ML estimates for known or invented materials (not simulated directly):

With ML-r2SCAN meta-GGA, we obtain for Sr3YRhO6 (R-3c) a refraction index of 2.10.
Calculations on Zn2Co3IrS8 (P-43m) with ML-r2SCAN+rVV10 yield a pressure coefficient of the band gap dE_g/dP of -3 meV/GPa.
With ML-HSE06 hybrid DFT, we obtain for Mn5Fe2S8 (P2) an electronic polarisability of 44.9 Å³ per formula unit.
Calculations on V3TlB (Pm-3m) with ML-r2SCAN meta-GGA yield a θD of 459 K.
With ML-r2SCAN meta-GGA, we obtain for ScBeFe3Si3B2 (I4/mmm) an Im ε_inter at ħω = 5 eV of 11.5.
Calculations on Y2Ge3Te4Pt4Rh3 (P-3m1) with ML-r2SCAN meta-GGA yield an ε2 at 633 nm of 17.2.
Calculations on I4/mmm WSi2(001) on Fm-3m CaS(100) with ML-r2SCAN+rVV10 with HSE06 band edges (remark: this method failed a lab check) yield a p-type SBH of 2.23 eV.
Calculations on Fe(NO3)3 (Cc) with ML-r2SCAN meta-GGA yield an infrared intensity sum of 8991 km/mol.
Calculations on La2ScAl2 (P21/m) with ML-r2SCAN meta-GGA yield an Im ε_inter at ħω = 0.75 eV of 44.3.
Calculations on Fr2UPaSe2S2 (P21/m) with ML-r2SCAN+rVV10 yield a resistivity–mean free path product (ρλ) of 118 ×10⁻¹⁶ Ω m².
Calculations on LaSiPd2 (P4/mmm) with ML-r2SCAN meta-GGA yield a modulus of elasticity of 88 GPa.
Calculations on Ga7SbAu10 (R-3m) with ML-r2SCAN meta-GGA yield an ε2 at 633 nm of 20.8.